Estimates, from a fitted model

# ML-estimated Debye temperature θ_D [kelvin]; ML-estimated linear thermal expansion coefficient [ppm/K]; ML-estimated room-temperature thermal conductivity [W m⁻¹ K⁻¹]
Sn12Pt4Tm, 210 13.2 12.3
Sr3Mg4Sn2Sc6Se20, 250 11.9 1.09
Si2Fe2Ni(SO)2, 350 9.4 4.14
Zr2BAu6, 200 11.9 13.5
La2VFeS6 (space group Pnma), 300 14.4 1.08
ScZnGe, 400 14.5 15.8
Mg3Sb1.98Te0.02, 230 22.3 1.59
LuNi2Ge2, 300 12.8 22.7
InAs12Os4, 350 8.0 4.20
Ti0.5Ni2Sn2.5, 300 12.9 16.8
MnAlPd2, 280 13.6 39.7
Ba2TeMoSe6, 170 16.1 0.63
Sr2Ag3Zn, 190 22.3 33.3
Cd2.7Ag1.3, 200 24.9 101
Co0.75Fe0.25F2, 420 11.0 3.33
CeS2Ir2C, 270 8.4 4.47
Co0.29Fe0.71Sb2O4F0.49, 280 11.3 1.62
Ti2Hf, 290 7.3 17.8
Nd2Mg3Cu9P7, 350 14.7 6.4
Cr6IrO2, 450 11.5 7.1
ZrP1.66S0.34, 480 9.7 9.1
BaHf2P, 210 9.7 6.2
Ga2V, 410 13.0 5.4
TaGaRu2, 410 7.6 7.3
IrSi0.9Mn0.1, 330 8.7 13.0
ScOSi, 610 9.1 8.1
ScPb (space group Fm-3m), 220 15.3 23.3
Mg2.55Se0.45As0.995Bi0.995Te0.01, 220 13.0 1.67
Nb0.92Zr0.08, 250 7.9 23.4
Fe2S, 370 15.2 3.15
Cd2GeSe4, 190 9.0 1.35
Nd7Mo3, 170 12.0 3.93